Surrogate-model predictions

Compound; Space group; Case; Functional; Remark; Result
β-Ga2O3; C2/m; C on Ga's site next to Si on Ga's site; ML-estimated DFT-HSE06; shallow levels aren't counted; (2+/0) charge transition level above the VBM 4.07 eV
alpha-alumina; -; (F_O–In_Al) defect complex; ML-estimated DFT-HSE06; shallow levels aren't counted; (-/3-) charge transition level above the VBM 7.68 eV
2H-WS2; P63/mmc; Ca on W's site next to interstitial Mn; estimated DFT-HSE06; shallow levels aren't counted; (+/0) charge transition level above the VBM 0.1 eV
wurtzite AlN; P63mc; C on Al's site next to Sc on Al's site; ML-DFT-HSE06; shallow levels aren't counted; (+/0) charge transition level above the VBM 3.81 eV
monoclinic hafnium oxide; P21/c, No. 14; (I_O–K_i) defect complex; ML-predicted DFT-HSE06; shallow levels aren't counted; (4+/2+) charge transition level above the VBM 0.95 eV
monoclinic ZrO2; P21/c; Y on Zr's site next to interstitial Cl; surrogate DFT-HSE06; shallow levels aren't counted; (0/-) charge transition level above the VBM 2.58 eV
wurtzite GaN; P63mc; C on N's site next to Ca on Ga's site; ML-DFT-HSE06; shallow levels aren't counted; (2+/0) charge transition level above the VBM 0.8 eV
HfZrO4; Pc; Y on Zr's site next to interstitial N, an ordered alloy; ML-DFT-HSE06; shallow levels aren't counted; (3+/2+) charge transition level above the VBM 0.65 eV